Machine-learning estimates, not calculations

diamond cubic Si in Fd-3m, No. 227, complex formed by a substitutional Te dopant and vanadium in an interstitial position / ML-HSE06 hybrid DFT (remark: shallow levels aren't counted) / charge-state transition level (1+/0) under the CBM 0.09 eV
α-Al2O3 in R-3c, As on O's site next to Ga on Al's site / estimated HSE06 hybrid DFT (remark: shallow levels aren't counted) / charge-state transition level (5+/4+) under the CBM 7.58 eV